Properties predicted by machine learning for real and hypothetical materials:

- Ruddlesden–Popper SRO327 (space group I4/mmm): ML-hybrid DFT (HSE06) predicted band gap 0.00 eV